Estimates, from a fitted model

# ML-estimated mean atomic volume [Å³]; ML-estimated shear modulus [gigapascals]; ML-estimated melting point [kelvins]; ML-estimated formation enthalpy [eV per atom]
Al1 P3 Rb6: 34.5 7.9 969 -0.54
Ni6 O1 Sn2: 12.37 49.3 1408 -0.40
Ce1 Cu2 Sn3: 21.9 39.3 1217 -0.43
N1 Sc2 Si2 Yb2: 18.91 58 1842 -1.10
Br1 Ce1 Mn1 Mo1 O6: 16.05 26.5 1346 -2.41
K1 O5 S2 V2 Y2: 15.33 46.5 1771 -2.76
K2 N6 Pt1 S6: 20.4 8.4 540 0.04
Au5 Cl1 K3: 25.9 13.2 968 -0.61
Au17 Eu2: 18.64 27.8 1337 -0.27
Bi1 Na1 S6 Ti2 (R3c, no. 161): 21.2 21.5 1112 -1.14
Te3W2S4Cl8O2: 25.8 8.3 491 -0.75
Au1 Ca1 Ti2: 20.8 32.7 1348 -0.26
Ba2 Hg1 Se3: 31.6 19.3 1365 -1.63
O3 Pr1 Rb2: 20.6 21.8 1421 -2.45
Cs2 Ge2 Pt1: 33.3 12.4 1034 -0.43
Eu1 Ga1 N2: 13.56 77 1929 -1.05
Br24 Ce3 Cs2 Hg2 Rb9: 39.5 6.5 856 -1.91
Ca1 Cl1 H4 Na1 O6 Se1 (P2₁/m, no. 11): 12.53 16.1 747 -1.55
Cd1 K2 O8 S2 (C2/c, no. 15): 13.93 21.4 1048 -1.89
TlCl₃ (thallic chloride): 28.7 6.1 437 -0.82
Fe6 O16 S1 Sr4: 13.35 42.6 1569 -2.28
DyBi₀.₆CrTe₀.₄O₆: 13.69 44.8 1530 -2.31
As1 F4 Tl1: 17.97 7.8 458 -2.07
Fe17 Ge4 Si6 Y8: 15.33 72 1610 -0.54